According to ML-r2SCAN+rVV10 with HSE06 band edges, TaS$_2$/PtTe$_2$ monolayer (remark: this method failed a lab check) has an n-type SBH of 1.1 eV.